Estimates from a network trained on simulations for materials that may not exist (not simulated directly)

Nb₂Pd₄RuAu [P6̄m2]
functional: ML-r2SCAN meta-GGA
shear modulus: 72 GPa

Sr2GeAs2 [P21/c]
functional: ML-r2SCAN meta-GGA
electronic permittivity by r2SCAN: 9.9

film of LaTe on 3C-SiC(110)
functional: ML-r2SCAN meta-GGA
interface energy: 2.13 J/m²

junction between β-(Al₀.₁₂₅Ga₀.₈₇₅)₂O₃ and β-Al₁.₂₅In₀.₂₅Ga₀.₅O₃ on β-Al₀.₇₅Ga₁.₂₅O₃(2̄01)
functional: an ML model of a dielectric-dependent hybrid+SOC
remark: this method failed a lab check
electron barrier from the first layer into the second: 0.58 eV

Na2CeAs2 [P-3m1], (0001) surface
functional: ML-r2SCAN+rVV10
ionization potential: 2.82 eV

Na₁₀Sc₅Ta₅V₈S₁₂ [P2₁/c]
functional: ML-r2SCAN meta-GGA
energy of formation: -1.06 eV per atom

Y₆B₂O (201̄) [C2/m]
functional: ML-r2SCAN meta-GGA
work function: 3.58 eV

KAgTeO₃ [R3̄m]
functional: ML-r2SCAN meta-GGA
mean electron mass: 1.13 electron masses

Co(0001) coating on ZnF₂(100)
functional: ML-r2SCAN+rVV10 with HSE06 band edges
electron barrier: 1.90 eV

Rb₂K₄CdP₂Te [P4/mmm]
functional: ML-G0W0 with spin-orbit coupling
estimated band gap: 1.91 eV

Zr₅C₂N₂ (0001) [R3̄m]
functional: ML-r2SCAN+rVV10
work function: 4.60 eV

FeSi3Te3 [P21], (001) surface, from the bulk band edges
functional: ML-r2SCAN meta-GGA
ionization potential: 4.92 eV

junction between SiSn (Sn content 12.5%) and SiGe (Ge content 71.875%) on Ge(110)
functional: ML-HSE06+SOC
remark: this method failed a lab check
electron barrier from the first layer into the second: 0.27 eV

ZnZrF6 [Fm-3m]
functional: ML-HSE06 hybrid DFT
estimated band gap: 8.50 eV

2L-ZrTiSe₄
functional: ML-r2SCAN+rVV10
remark: this method failed a lab check
work of separation: 0.310 J/m²

Rb2Nb2Ga3AsO12 [C2]
functional: ML-r2SCAN meta-GGA
remark: without LO-TO splitting
top optical phonon: 907 cm⁻¹